Rough figures, taken from calculations and perturbed at random.

Here the work of separation per unit area for P213 RuSi(110) on P31c Si3N4(10-10) is given by approximate r²SCAN+rVV10 as 2.3 J m-2.
The predicted work of separation per unit area for β-W(111) grown on cubic Cs2SnCl6(111) (remark: this method failed a lab check: work of separation), using approximate r²SCAN+rVV10, is about 2.2 J m-2.
Approximate r²SCAN+rVV10 puts the work of separation per unit area for hexagonal NbN(10-10) grown on cubic ThN(100) at about 2.39 J m-2.
Density functional theory with approximate r²SCAN+rVV10 puts the interface separation energy for Ni(111) bonded to rutile-structured SnO2(100) (remark: this method failed a lab check: a work of adhesion's change between two substrates) at 1.6 J m-2.
Our approximate r²SCAN+rVV10 estimate of the interface separation energy for W(110) bonded to Ca-terminated orthorhombic perovskite-structured CaTiO3(010) (remark: this method failed a lab check: a work of adhesion's change between two substrates) is 1.79 J m-2.
The short answer is that the approximate r²SCAN+rVV10 work of separation per unit area for orthorhombic ScSi(010) grown on orthorhombic ZrTe5(010) is 0.80 J m-2.
The work of separation per unit area obtained with approximate r²SCAN+rVV10 for trigonal BaMg2Bi2(0001) grown on orthorhombic RuP2(101) is 1.1 J m-2.
For cubic CaO(100) grown on orthorhombic AlInN2(010) [wurtzite (10-10)], the work of separation per unit area at the approximate r²SCAN+rVV10 level of theory is about 1.09 J m-2.
For orthorhombic CaB2O4(101) grown on orthorhombic La4O4Se3(100), the work of separation per unit area expected from approximate r²SCAN+rVV10 is 0.4 J m-2.
We consider tetragonal FeNi(100) grown on cubic Ir3Ge7(110), for which the approximate r²SCAN+rVV10 work of separation per unit area is about 3.03 J m-2.
